LaNd2BiThO4Ra (P4mm) | ML-HSE06 (remark: 4f levels left out) | estimated band gap 0.00 eV
ZnCr2ZrSe6 (P-3m1) | ML-r²SCAN+rVV10 | mean lattice thermal conductivity with one isotope of each element at 300 K by the Boltzmann equation in r2SCAN 2.52 W/(m K)
CsRb3Ni2Pb2 (Pm) | ML-r²SCAN | mean electron mass 0.82 m_e
Ti2MoZn (P4/mmm) | ML-r²SCAN | energy of formation -0.19 eV/atom
tetragonal Ba2ZrO4(001) deposited on tetragonal CdZnTe2(001) [zincblende (100)] | ML-r²SCAN+rVV10 (remark: this method failed a lab check) | work of separation 0.83 J/m²
K0.5Ag0.5TaO3/KNbO3 heterojunction grown on AgNbO3(001) | an ML model of a dielectric-dependent hybrid + SOC (remark: this method failed a lab check) | hole barrier from the first layer into the second 0.22 eV
orthorhombic neodymium gallate, Si_{Ga}, at the allowed chemical potentials that minimize its formation energy | ML-r²SCAN with HSE06 band edges (remark: further charges may be stable) | formation energy with Fermi level in mid gap 0.37 eV
La2Zn4Ga3Mg (P-4m2), Mg and Ga on each other's sites, charge: 0 | ML-r²SCAN | energy to exchange two nearby atoms 0.28 eV
largely disordered AlPb on amorphous ZrO2 | ML-r²SCAN (remark: a learned potential made the glass; this method failed a lab check) | effective work function 3.68 eV
hexagonal BN(0001) deposited on polar orthorhombic ZrO2(100) | ML-r²SCAN+rVV10 (remark: this method failed a lab check) | work of separation 0.42 J/m²
Al (Fm-3m), dilute Ga solute | ML-r²SCAN | heat of solution from its element 0.30 eV
non-crystalline Zn-In-O (cation ratio Zn:In = 68:32) | ML-r²SCAN+rVV10 (remark: a learned potential made the glass) | formation energy -1.61 eV/atom
Mg4PtSi2 (R-3m) | ML-r²SCAN | plasma frequency 4.46 eV
AgZnAlTe3 (Cm) | ML-r²SCAN+rVV10 | estimated band gap 1.09 eV
C49 ZrSi2(021) deposited on fcc Cu(110) | ML-r²SCAN+rVV10 (remark: this method failed a lab check) | work of separation 2.95 J/m²
Ca2Ru3Ga5 (P4mm) | ML-r²SCAN | phonon-limited resistivity at 300 K 57 μΩ cm
Ge(SO3)2 (P21/c), N_{O} | ML-HSE06 (remark: further charges may be stable) | transition level above valence band (+1/0) 1.50 eV
Mg15Sc15Ag3Ir10Pd2 (P-31c) | ML-r²SCAN | bulk modulus 95 GPa
Sr2YWO6 (Fm-3m), neutral V_{O}, under oxygen-rich conditions | ML-r²SCAN | defect formation energy 6.13 eV
ZrCr2/β-Ga2O3(001) interface | ML-r²SCAN with HSE06 band edges (remark: this method failed a lab check) | electron barrier 0.08 eV
trigonal ZrSe2(0001) on top of monoclinic Ta2O5(110), fit 3 | ML-r²SCAN+rVV10 with HSE06 band edges | valence offset (film less substrate) 0.89 eV
AlGe6CN9 (Cmc21) | ML-r²SCAN, quasi-harmonic to first order | mean linear thermal expansion at 300 K by r2SCAN 2.5 10⁻⁶/K
NaAuBr4 (P21/c), (010) facet | ML-r²SCAN+rVV10 | surface energy 0.17 J/m2
a-Sc0.8Si0.2N1.07/WSe2 monolayer stack | ML-r²SCAN with hybrid band edges (remark: a learned potential made the glass; this method failed a lab check) | electron barrier 1.01 eV